Estimated by a model fitted to DFT

Cmc21 MoP2(111) on P4/mmm TiAl(110) / ML-r²SCAN+rVV10 / interface separation energy: 3.21 J/m2
ScB$_{2}$ (10-11) (P6/mmm) on a ZrO$_{2}$ (111) (Fm-3m) substrate / ML-r²SCAN+rVV10 (remark: this method failed a lab check: work of separation) / interface separation energy: 1.61 J/m2
RbHoSe$_{2}$ (10-11) (R-3m) on a GeTe (100) (Fm-3m) substrate / ML-r²SCAN+rVV10 / interface separation energy: 0.43 J/m2
Hf$_{3}$Te$_{2}$ (001) (I4/mmm) on a Ca$_{3}$Ti$_{2}$O$_{7}$ (110) (Cmc2$_{1}$) substrate / ML-r²SCAN+rVV10 (remark: this method failed a lab check: work of separation) / interface separation energy: 0.4 J/m2
Ni (111) (Fm-3m) on a RuGa$_{2}$ (001) (Fddd) substrate / ML-r²SCAN+rVV10 (remark: this method failed a lab check: work of separation) / interface separation energy: 3.96 J/m2
MoSi$_{2}$ (101) (I4/mmm) on an In (101) (I4/mmm) substrate / ML-r²SCAN+rVV10 / interface separation energy: 1.67 J/m2
IrO$_{2}$ (110) (P4$_{2}$/mnm) on a MgTe$_{2}$ (100) (Pa-3) substrate / ML-r²SCAN+rVV10 (remark: this method failed a lab check: work of separation) / interface separation energy: 1.33 J/m2
Fm-3m RbBr(100) on P4/mmm K2PtCl4(001) / ML-r²SCAN+rVV10 / interface separation energy: 0.21 J/m2
FePt (001) (P4/mmm) on a BeO (10-10) (P6$_{3}$mc) substrate / ML-r²SCAN+rVV10 (remark: this method failed a lab check: work of separation) / interface separation energy: 1.32 J/m2
Cmcm ScGe(111) on C2/m Ni3Sn4(100) / ML-r²SCAN+rVV10 / interface separation energy: 2.58 J/m2
MoP (10-10) (P-6m2) on a Cr$_{3}$C$_{2}$ (001) (Pnma) substrate / ML-r²SCAN+rVV10 / interface separation energy: 3.8 J/m2
TiW (110) (Fd-3m) [bcc (110)] on a NaCl (110) (Fm-3m) substrate / ML-r²SCAN+rVV10 (remark: this method failed a lab check: work of separation) / interface separation energy: 0.64 J/m2
GeO$_{2}$ (110) (rutile type) with a Zr (0001) overlayer / ML-r²SCAN+rVV10 (remark: this method failed a lab check: a work of adhesion's change between two substrates) / work of interfacial separation per unit area: 3.15 J/m2
NiAl (110) (Pm-3m) on a PtO$_{2}$ (010) (Pnnm) substrate / ML-r²SCAN+rVV10 (remark: this method failed a lab check: work of separation) / interface separation energy: 3.14 J/m2
Pt (110) (Fm-3m) on a CrB (010) (Cmcm) substrate / ML-r²SCAN+rVV10 / interface separation energy: 5.04 J/m2
R-3m Ti5Al2C3(0001) on I4/mmm ZrAl3(101) / ML-r²SCAN+rVV10 / interface separation energy: 3.53 J/m2
P63/mmc Sm(0001) on Pm-3m ScPt(110) / ML-r²SCAN+rVV10 / interface separation energy: 2.51 J/m2
Nb$_{3}$Te$_{4}$ (10-10) (P6$_{3}$/m) on a Lu (10-10) (P6$_{3}$/mmc) substrate / ML-r²SCAN+rVV10 / interface separation energy: 2.23 J/m2
Pm-3m NiAl(110) on Im-3m Cs(100) / ML-r²SCAN+rVV10 / interface separation energy: 0.96 J/m2
Pm-3m Ca3BiN(100) on F-43m BAs(100) / ML-r²SCAN+rVV10 / interface separation energy: 2.14 J/m2
ZrC (100) (Fm-3m) on a CrBr$_{3}$ (0001) (R-3) substrate / ML-r²SCAN+rVV10 (remark: this method failed a lab check: work of separation) / interface separation energy: 0.51 J/m2
CoB (210) (Pnma) on a SrNbO$_{3}$ (100) (Pnma) substrate / ML-r²SCAN+rVV10 / interface separation energy: 2.68 J/m2
Ga$_{3}$PO$_{7}$ (11-20) (R3m) on a CdTe (110) (F-43m) substrate / ML-r²SCAN+rVV10 / interface separation energy: 1.22 J/m2
HoMg (100) (Pm-3m) on a La (100) (Fm-3m) substrate / ML-r²SCAN+rVV10 / interface separation energy: 1.93 J/m2